Output of a DFT surrogate for materials that may not exist (not first-principles results)

We ran ML-r²SCAN on Rb3Sr16Np2CdO11 (space group #121) and found that its formation energy from the elements is -1.9 eV per atom. We ran ML-r²SCAN on Sc11Al20CrO48 (space group #1) and found that its formation energy from the elements is -3.5 eV per atom.